Values estimated by a neural network for materials that may not exist (not first-principles results)

| Formula | Functional | Remark | Effective work function (EWF) [eV] |
|---|---|---|---|
| Ta3In on an a-ZrO2 substrate | ML-r²SCAN | a learned potential made the glass; this method failed a lab check | 3.98 |
| crystalline Ti3MoN4 on amorphous HfO2 | ML-r²SCAN | a learned potential made the glass; this method failed a lab check | 3.76 |
| Zr3Sn on an a-HfO2 substrate, interfacial oxygen 4.5 nm⁻² | ML-r²SCAN | a learned potential made the glass; this method failed a lab check | 3.62 |
| crystalline Mo3VN4 on an a-ZrO2 substrate, interfacial oxygen 7 nm⁻² | ML-r²SCAN | a learned potential made the glass; this method failed a lab check | 5.28 |
| TcAl on an a-ZrO2 substrate | ML-r²SCAN | a learned potential made the glass; this method failed a lab check | 3.92 |
| crystalline Zr3TiN4 on amorphous HfO2 | ML-r²SCAN | a learned potential made the glass; this method failed a lab check | 3.45 |
| BaIr on an a-ZrO2 substrate | ML-r²SCAN | a learned potential made the glass; this method failed a lab check | 3.56 |
| Re3W on amorphous ZrO2 | ML-r²SCAN | a learned potential made the glass; this method failed a lab check | 4.20 |